Estimates for ideal, clean interfaces

hexagonal CuS (0001) with a tetragonal Fe₂B (101) overlayer / estimated r2SCAN+rVV10 / work of separation 2.33 J/m²
cubic NbRuSb (110) with a monoclinic As₂Se₃ (010) overlayer / estimated r2SCAN+rVV10 / work of separation 1.34 J/m²
Fe2P-type Pd₂Si (0001) with a tetragonal Ni₂B (101) overlayer / estimated r2SCAN+rVV10 / work of separation 3.68 J/m²
tetragonal SnO (001) with a hexagonal MoC (112̄0) overlayer / estimated r2SCAN+rVV10 (remark: this method failed a lab check: work of separation) / work of separation 1.39 J/m²
orthorhombic Zn₂SnO₄ (101) [spinel (111)] with a cubic Fe (100) overlayer / estimated r2SCAN+rVV10 (remark: this method failed a lab check: work of separation) / work of separation 1.62 J/m²
cubic Cu₃TaS₄ (110) with a hexagonal YSi₂ (101̄1) overlayer / estimated r2SCAN+rVV10 (remark: this method failed a lab check: work of separation) / work of separation 0.91 J/m²
R-3m Sb(0001) on Pm-3m HoHg(100) / estimated r2SCAN+rVV10 / work of separation 1.89 J/m²
rhombohedral BiFeO₃ (112̄0) with a cubic Ir (100) overlayer / estimated r2SCAN+rVV10 (remark: this method failed a lab check: work of separation) / work of separation 2.42 J/m²
tetragonal Ti₃Ge (101) with an inverse perovskite Ti₃InN (111) overlayer / estimated r2SCAN+rVV10 / work of separation 3.64 J/m²
cubic CdS (110) with a hexagonal Pt₂B (0001) overlayer / estimated r2SCAN+rVV10 (remark: this method failed a lab check: work of separation) / work of separation 1.59 J/m²
R-3m PtCoO2(01-12) on P4/mmm MnIr(101) / estimated r2SCAN+rVV10 / work of separation 2.89 J/m²
P-3m1 Pd3P2S8(0001) on P-3m1 SrZn2P2(0001) / estimated r2SCAN+rVV10 / work of separation 0.16 J/m²
Fm-3m ZrB12(111) on P-3m1 Co2AlSi2(0001) / estimated r2SCAN+rVV10 / work of separation 3.33 J/m²
monoclinic NdSe₂ (100) with an orthorhombic Ba₃P₄ (110) overlayer / estimated r2SCAN+rVV10 / work of separation 0.65 J/m²
Cu3Au(111) on Al-ended Ta2AlC(0001) (211 MAX structure) / estimated r2SCAN+rVV10 (remark: this method has passed no lab check, and failed one on pairs that react) / work of separation 3.26 J/m²
N-terminated MoN (112̄0) with an Au (111) overlayer / estimated r2SCAN+rVV10 (remark: this method has passed no lab check, and failed one on pairs that react) / work of separation 0.79 J/m²
cubic PdCu₃ (110) with an A15 Nb₃Au (110) overlayer / estimated r2SCAN+rVV10 / work of separation 4.67 J/m²
triclinic HfZrO₄ (001) [baddeleyite (001)] with a polar orthorhombic ZrO₂ (100) overlayer / estimated r2SCAN+rVV10 / work of separation 3.56 J/m²
P63/mcm Ti5Si3(10-10) on Pnma ScAlO3(001) / estimated r2SCAN+rVV10 (remark: this method failed a lab check: work of separation) / work of separation 2.76 J/m²
Pnma Sr2Si(001) on Fm-3m SrS(100) / estimated r2SCAN+rVV10 / work of separation 0.61 J/m²
Ca(111) on CaF2(110) (fluorite structure) / estimated r2SCAN+rVV10 (remark: this method failed a lab check: a work of adhesion's change between two substrates) / work of separation 0.63 J/m²
P6/mmm HfB2(10-11) on Pa-3 MgSe2(100) / estimated r2SCAN+rVV10 (remark: this method failed a lab check: work of separation) / work of separation 2.24 J/m²
Li₂CO₃ (001) with an Au (111) overlayer / estimated r2SCAN+rVV10 (remark: this method failed a lab check: a work of adhesion's change between two substrates) / work of separation 0.44 J/m²
cubic BaSe (100) with a cubic Cs₂PtCl₆ (100) overlayer / estimated r2SCAN+rVV10 / work of separation 0.18 J/m²
P21/c Pt5Se4(001) on Fm-3m NdTe(100) / estimated r2SCAN+rVV10 / work of separation 1.58 J/m²
matlockite-type BaHCl (001) with a cubic YMg (100) overlayer / estimated r2SCAN+rVV10 (remark: this method failed a lab check: work of separation) / work of separation 0.52 J/m²
hexagonal Hf (0001) with a CaF2-type NiSi₂ (110) overlayer / estimated r2SCAN+rVV10 / work of separation 3.82 J/m²
marcasite-type OsSb₂ (010) with a tetragonal CuAu (110) overlayer / estimated r2SCAN+rVV10 (remark: this method failed a lab check: work of separation) / work of separation 1.71 J/m²
R-3m KSmS2(10-14) on Pm-3m BaZrO3(100) / estimated r2SCAN+rVV10 / work of separation 1.34 J/m²
tetragonal AgYTe₂ (100) with an orthorhombic Cu₂ZnSiS₄ (010) overlayer / estimated r2SCAN+rVV10 / work of separation 0.26 J/m²
orthorhombic perovskite SrNbO₃ (010) with a hexagonal Dy (101̄0) overlayer / estimated r2SCAN+rVV10 / work of separation 2.74 J/m²
orthorhombic Ca₃VN₃ (001) with a hexagonal ZrNi₃ (101̄0) overlayer / estimated r2SCAN+rVV10 (remark: this method failed a lab check: work of separation) / work of separation 2.45 J/m²